Machine-learning estimates, not calculations

{"formula": "inverse perovskite Ti₃AlN(110) deposited on B1 MgO(100)", "xc": "ML-r2SCAN+rVV10", "remark": "this method failed a lab check: work of separation", "work of separation per unit area [J m-2]": 1.96}
{"formula": "hexagonal NbSi₂(10-10) deposited on cubic LaSn₃(110)", "xc": "ML-r2SCAN+rVV10", "work of separation per unit area [J m-2]": 2.4}
{"formula": "H-phase Ti₂AlN(0001) deposited on L12 ScRh₃(111)", "xc": "ML-r2SCAN+rVV10", "work of separation per unit area [J m-2]": 5.08}
{"formula": "cubic ScSe(100) deposited on orthorhombic CaTiO₃(010)", "xc": "ML-r2SCAN+rVV10", "remark": "this method failed a lab check: work of separation", "work of separation per unit area [J m-2]": 2.08}